Machine-learning estimates, not calculations

Na(110) deposited on CuAl(11-2) was studied in ML-r²SCAN+rVV10, where its work of interfacial separation equals 1.3 J/m².